1. Fe7RuO12 (iron ruthenium oxide) [R3, rhombohedral]: ML-r2SCAN+U saturation magnetic polarisation J_s 0.508 T